1. tetragonal molybdenum disilicide (101) on orthorhombic molybdenum trioxide (100): ML-r2SCAN+rVV10 interfacial dipole shift -1.48 eV
2. B1 potassium fluoride (100) on tetragonal Ga2AsP (001) [zincblende (100)]: ML-r2SCAN+rVV10 interfacial dipole shift -2.70 eV
3. monoclinic Cu6Sn5 (100) on hexagonal boron nitride (0001): ML-r2SCAN+rVV10 interfacial dipole shift 0.66 eV
4. orthorhombic platinum silicide (100) on tetragonal Sr4As2O (001): ML-r2SCAN+rVV10 interfacial dipole shift 2.48 eV
5. Imm2 SrSi6N8(010) on Immm Rb2PtS2(011): ML-r2SCAN+rVV10 interfacial dipole shift 2.49 eV
6. cubic yttrium antimonide (100) on Sn4Se3 (010) [Pnnm]: ML-r2SCAN+rVV10 interfacial dipole shift -0.15 eV
7. cubic Sc3InN (110) on ε-ZnO2H2 (001): ML-r2SCAN+rVV10 interfacial dipole shift -0.80 eV
8. cubic HfRu (110) on orthorhombic GeAsSe (001): ML-r2SCAN+rVV10 interfacial dipole shift -0.35 eV
9. P-31c Ti3O(0001) on P42/nmc HfO2(101): ML-r2SCAN+rVV10 interfacial dipole shift 1.04 eV
10. cubic cadmium sulfide (110) on tetragonal silver aluminum sulfide (110): ML-r2SCAN+rVV10 interfacial dipole shift -0.53 eV
11. Fm-3m NaI(100) on Fd-3m ZnAl2O4(110): ML-r2SCAN+rVV10 interfacial dipole shift -0.86 eV
12. B1 magnesium oxide (100) on rhombohedral germanium telluride (11-20): ML-r2SCAN+rVV10 interfacial dipole shift -0.15 eV
13. hexagonal zinc oxide (11-20) on orthorhombic Ba2ZnSb2 (010): ML-r2SCAN+rVV10 interfacial dipole shift 1.71 eV
14. orthorhombic thorium diselenide (100) on cubic rubidium sulfide (111): ML-r2SCAN+rVV10 interfacial dipole shift 2.00 eV
15. tetragonal dititanium nitride (210) on monoclinic lanthanum oxyorthosilicate (100), fit 3: ML-r2SCAN+rVV10 interfacial dipole shift 2.65 eV
16. cubic indium antimonide (110) on cubic calcium selenide (100): ML-r2SCAN+rVV10 interfacial dipole shift 0.66 eV
17. orthorhombic antimony trisulfide (100) on cubic cadmium telluride (110): ML-r2SCAN+rVV10 interfacial dipole shift -0.28 eV
18. Fm-3m Al(100) on P-3m1 La2O2S(01-11): ML-r2SCAN+rVV10 interfacial dipole shift 1.78 eV
19. rhombohedral alumina (0001) on cation-ordered rock-salt lithium orthoniobate (100): ML-r2SCAN+rVV10 interfacial dipole shift 0.46 eV
20. hexagonal hafnium (10-10) on tetragonal silver indium sulfide (101): ML-r2SCAN+rVV10 interfacial dipole shift -0.98 eV
21. monoclinic XeF3 (10-1) on cubic ruthenium monosilicide (110): ML-r2SCAN+rVV10 interfacial dipole shift 1.09 eV
22. tetragonal lanthanum copper oxysulfide (001) on stannite-type Cu2CdGeTe4 (001): ML-r2SCAN+rVV10 interfacial dipole shift -0.04 eV
23. orthorhombic SrGd2O4 (001) on cubic ScNiSb (110): ML-r2SCAN+rVV10 interfacial dipole shift -1.29 eV
24. cubic gallium antimonide (110) on cubic strontium titanate (100): ML-r2SCAN+rVV10 interfacial dipole shift 0.57 eV
25. tetragonal AgYTe2 (001) on antiferroelectric orthorhombic lead hafnate (100): ML-r2SCAN+rVV10 interfacial dipole shift 0.65 eV
26. cubic titanium nitride (100) on orthorhombic gold(III) oxide (010): ML-r2SCAN+rVV10 interfacial dipole shift -3.27 eV
27. cubic SiGe (110) on 2H delafossite silver aluminate (11-20): ML-r2SCAN+rVV10 interfacial dipole shift 1.05 eV
28. cubic vanadium nitride (100) on tetragonal copper zinc germanium selenide (001): ML-r2SCAN+rVV10 interfacial dipole shift -0.59 eV
29. Fm-3m ZrN(100) on Fm-3m PbSe(111): ML-r2SCAN+rVV10 interfacial dipole shift -0.99 eV
30. Fd-3m MgSc2S4(110) on P63/mmc InGaO3(10-12): ML-r2SCAN+rVV10 interfacial dipole shift -0.30 eV
31. tetragonal tellurium dioxide (110) on monoclinic yttrium tantalate (001): ML-r2SCAN+rVV10 interfacial dipole shift -1.16 eV
32. monoclinic bismuth vanadate (010) on trigonal magnesium iodide (0001), fit 2: ML-r2SCAN+rVV10 interfacial dipole shift 0.29 eV